Machine-learning estimates, not calculations

Formula, Method, Remark, Result
P63/mmc Mg(0001) on I4/mmm NbPd3(112), estimated r²SCAN+rVV10, -, work per unit area to separate the interface into two free surfaces 2.72 J m-2
P63/mmc NiAs(10-10) on Fm-3m NaI(110), estimated r²SCAN+rVV10, this method failed a lab check: work of separation, work per unit area to separate the interface into two free surfaces 0.27 J m-2
cubic NiAl(110)/trigonal Ti3O(10-11), estimated r²SCAN+rVV10, -, work per unit area to separate the interface into two free surfaces 3.25 J m-2
monoclinic ZrTe3(10-1)/orthorhombic YSi(001), estimated r²SCAN+rVV10, -, work per unit area to separate the interface into two free surfaces 1.38 J m-2
cubic ThRh3(110)/tetragonal Nb5Ge3(110), estimated r²SCAN+rVV10, -, work per unit area to separate the interface into two free surfaces 4.82 J m-2
Ir(111) on ReB2(11−20) (rhenium diboride structure), estimated r²SCAN+rVV10, "this method has passed no lab check, and failed one on pairs that react", reversible work per unit area to separate the interface into two free surfaces 5.28 J m-2
cubic Au(111)/tetragonal BiOBr(001), estimated r²SCAN+rVV10, this method failed a lab check: work of separation, work per unit area to separate the interface into two free surfaces 0.38 J m-2
cubic TbMg(110)/cubic BaO(100), estimated r²SCAN+rVV10, this method failed a lab check: work of separation, work per unit area to separate the interface into two free surfaces 0.94 J m-2